Wherever a method is named below, the value is a machine-learned estimate of what it would give, not a calculation or measurement. Some random noise has been added.

Next is B on a host lattice site at the interface of Si(111) with an overlayer of Ni3Ge (remark: an idealized interface), where ML-r2SCAN puts the solute segregation energy (energy with the dopant at its preferred interface site less that with it in the semiconductor) at -0.43 eV.
System: the 1NN complex of Se occupying one Si site with an extra Nb atom between lattice sites in SiGe, ordered as zinc blende (the real alloy is random); functional: ML-HSE06; neutral-state binding energy: about 0.9 eV.
The short answer is that the ML-HSE06 neutral-state binding energy for the O_i defect paired with substitutional H on the O site at nearest-neighbour distance in zircon, ZrSiO4 is 4.00 eV.
For CdTe containing Fe at an interstitial site and one Au atom in place of a host Cd atom as nearest neighbours, we find the ML-HSE06 binding energy (neutral pair relative to its separate neutral parts, positive if bound) to be 1.6 eV.
Entry for an extra Nb atom between lattice sites in the interfacial region of Au/Si(111) (remark: an idealized interface): ML-r2SCAN interface segregation energy (referenced to the dopant inside the semiconductor, negative if the best interface site attracts it) = -1.4 eV.
For the work of separation (relaxed, with the impurity staying on whichever surface gives the lower energy) of the NiAl(110)-on-rhenium diboride-type ReB2(10-10) interface carrying a sheet density of 1.2e15 F atoms per cm² (remark: not checked against measurements), ML-r2SCAN yields 0.3 J/m².
The short answer is that the ML-HSE06 binding energy (neutral pair relative to its separate neutral parts, positive if bound) for an interstitial C atom and substitutional N on the O site in adjacent positions in the HfZrO4 (Pc) lattice is 2.48 eV.
Method: ML-HSE06; property: neutral-pair binding energy (positive when the pair is more stable than its separate neutral parts); structure: the 1NN complex of an empty As lattice site with La occupying one In site in InGaAs2; value: about 1.0 eV.
Next is an interstitial Ni atom at the interface of Pb on Si(110) (remark: an idealized interface), where ML-r2SCAN puts the interface segregation energy (lowest-energy interface site minus semiconductor bulk site) at about -1.12 eV.
Using ML-HSE06, we find that the pair binding energy (neutral charge states, negative if unbound) for one Cr atom in an interstitial position immediately neighbouring the Cl_i defect in 3C-SiC is about 1.4 eV.
The ML-r2SCAN+rVV10 relaxed adhesion energy (work per area to split the interface, minimized over which surface keeps the impurity) for the Ga(010)/fluorite-type ThO2(110) stack with 1.4e15 N atoms per square centimetre between the layers (remark: this method failed a lab check: a work of adhesion's change between two substrates) is about 0.70 J/m².
The value we adopt for the ML-HSE06 pair stabilization energy (energy saved by combining two neutral defects into a neutral complex) of an interstitial Cr atom with Mo at an interstitial site as its nearest neighbour in silicon is 1.1 eV.
The short answer is that the ML-r2SCAN work of separation for an overlayer of Pt(111) on wolframite-type InTaO4(-111) with C at an areal density of 6.3 nm^-2 at the buried interface (remark: not checked against measurements) is 0.71 J/m².
The table lists the ML-r2SCAN relaxed adhesion energy (work per area to split the interface, minimized over which surface keeps the impurity) for Co(0001)/TiC(110) (rock salt structure) with an amount of F equivalent to 0.15 ML between film and substrate (remark: not checked against measurements) as 3.1 J/m2.
Here the incremental binding energy (separate cluster and interstitial minus the combined complex, all neutral) for interstitial N attached to the Te2V complex in germanium is given by ML-HSE06 as 2.3 eV.
We report the ML-r2SCAN work of separation (relaxed, with the impurity staying on whichever surface gives the lower energy) for Ir(001) on β-gallia-type Al2O3(100) with O at 3/4 monolayer coverage where the two meet (remark: not checked against measurements) as 0.2 J/m².
For the work of separation (relaxed separated slabs minus the joined interface, per unit area, with the impurity on its preferred side) for an interface holding Mg at a dose of 1.0e15 cm^-2 between Cr(110) and rock salt-type NbN(110) (remark: not checked against measurements), the ML-r2SCAN value is about 2.1 J/m².
Within the ML-HSE06 approximation, the binding energy for SiGe, ordered as zinc blende (the real alloy is random) with a single Br atom replacing Ge sitting right next to the Mn-on-Si substitution (remark: all defects neutral) takes the value 2.5 eV.
